Estimates, from a fitted model

Table. ML-estimated optical dielectric constant.
SrCdGeSe4 | 6.0
LuMnS3 | 7.5
MnBi0.07Sb1.93Te4 | 30.3
Fe0.92Cu0.08Cr2S4 | 11.8
Si0.2Ge0.8Se | 10.2
Nd2MnCuO6 | 6.3
GeP2S6 | 5.2
LiN0.9O0.1 | 3.61
V4In2Ni3O16 | 4.38
Mn0.88Mg0.12O | 4.42
Cd0.7Zn0.3As2 | 11.1
AsF3 | 2.27
CaCd2Bi2 | 16.9
SnAg2Te2 | 17.0
SnS6As2 | 7.0
KSi0.03B5.64 | 6.1
YSnSe3 | 8.5
EuBe2Sb2 | 11.7
K2MgY2H10 | 3.77
CdGa2Se2S2 (C2) | 5.9
HfNF | 4.94
Tl0.4Y0.6F3 | 2.51
Dy3AlFeSe7 | 6.9
Fe0.96Cu0.04Co2S4 | 15.3
Cu2SnPbS4 | 9.0
CsAsTeO6 | 3.13
H0.97Cl0.03 | 1.90
FeTiSbO6 | 5.3
LaMnAsSe | 9.4
FeLa2F8 | 2.44
Zr0.89Y0.11O1.926 | 4.78
MnBi0.13Sb1.87Te4 | 30.2